Surrogate-model predictions

[surrogate r2SCAN] quartz-type GeO2, P in interstitial configuration in charge state +3: migration enthalpy = 1.69 eV
[ML-predicted r2SCAN] Ga2O3, Nb on Ga moving with a neighbouring V_Ga with charge -1, β-phase: rate-limiting migration barrier = 2.59 eV